# Learned estimates of DFT results for known or invented materials (not calculations)

When amorphous WPtP alloy (atomic ratio W:Pt:P = 73:15:12) is calculated with ML-DFT (r2SCAN) (remark: a learned potential made the glass; the modulus is about 15% above a fully relaxed glass's), the modulus of elasticity in tension is 207 GPa.
We ran ML-r²SCAN+rVV10 with HSE06 band edges on Re(0001) on LiCl(001) (rock salt structure) and found that its Ec − EF at the interface is 3.89 eV.
We ran ML-DFT (r2SCAN) on CuNiSc4S8 (space group F-43m) and found that its plasma energy ħω_p is 1.45 eV.
When a (100)-oriented surface of Na2UO2(SmO3) (space group Cmcm) (from the bulk band edges) is calculated with ML-r²SCAN+U (remark: 4f levels left out), the ionization potential is 2.99 eV.
We ran ML-DFT (r2SCAN) on IrAlSi (space group Pmn21) and found that its bulk modulus B is 184 GPa.
When Ca3Hf2Ta2N8 (space group C2/m) is calculated with ML-hybrid DFT (HSE06), the heat of formation is -1.45 eV per atom.
When LiTaVRe4Pt3 (space group P4mm) is calculated with ML-DFT (r2SCAN), the heat of formation is -0.39 eV per atom.
We ran ML-r²SCAN+rVV10 on amorphous As24Ge22Se34Te20 (remark: a learned potential made the glass) and found that its ΔE_form is -0.04 eV per atom.
We ran ML-DFT (r2SCAN) on a (100)-oriented surface of BaIr2Ga2 (space group P21/c) and found that its E_vac − EF is 3.22 eV.
We ran ML-DFT (r2SCAN) on MgF2 (space group P42/mnm) (at 300 K) and found that its lattice thermal conductivity κ_pure of isotopically pure material is 23.5 W/m·K.
When Cu2Ti3O7 (space group Cc) is calculated with ML-DFT (r2SCAN), the electronic part of the relative permittivity at the r²SCAN level is 7.41.
When the Pt3Sn(111)/1L-SnS2 contact is calculated with ML-r²SCAN+rVV10 with HSE06 band edges (remark: this method failed a lab check), the Ec − EF at the interface is 0.20 eV.
When the (001) surface of Sr2As3 (space group Amm2) is calculated with ML-r²SCAN+rVV10, the E_vac − EF is 2.60 eV.
When the Zn_Cd + Cd_Zn antisite pair in Cd2ZnTe3 (space group Cc) (charge: 0) is calculated with ML-DFT (r2SCAN), the E_f (close antisite pair) is 0.02 eV.
We ran ML-r²SCAN with HSE06 band edges on substitutional fluorine on the oxygen site in tritin tetraoxide (space group P42/mbc) (at the defect's most favorable μ limit) (remark: further charges may be stable) and found that its formation energy with the Fermi level at midgap is 0.56 eV.
When MnIr2S5 (space group P63/mmc) is calculated with ML-r²SCAN+rVV10, the heat of formation is -0.54 eV per atom.
When Zr20Zn3Co3Ru4Rh3 (space group Cmmm) is calculated with ML-DFT (r2SCAN), the plasma energy ħω_p is 2.20 eV.
We ran ML-DFT (r2SCAN) on crystalline IrZn on top of a-Al2O3, interfacial oxygen 7 nm⁻² (remark: a learned potential made the glass; this method failed a lab check) and found that its effective work function of the metal on the dielectric is 5.53 eV.
We ran ML-DFT (r2SCAN) on the (10-14) surface of La5GaSi9 (space group R-3m) and found that its γ_surf is 0.87 J/m^2.
When Zn7P10 (space group Fdd2) is calculated with ML-DFT (r2SCAN) (remark: without LO-TO splitting), the ω_max(Γ) is 479 1/cm.
When amorphous Al58Si42 oxynitride with 36% N is calculated with ML-hybrid DFT (HSE06) (remark: a learned potential made the glass), the predicted energy gap including band tails is 4.27 eV.
When CaHg2Ge4Pb2I14 (space group Cmm2) is calculated with ML-DFT (r2SCAN), the electronic part of the relative permittivity at the r²SCAN level is 6.83.
When scandium digermanate (space group I4/mmm) is calculated with ML-DFT (r2SCAN), the isotopically pure average lattice thermal conductivity at room temperature (r2SCAN, BTE) is 3.9 W/m·K.
We ran ML-r²SCAN+rVV10 on monolayer arsenene on Mg(0001) and found that its unrelaxed work of separation W_sep is 0.47 J/m^2.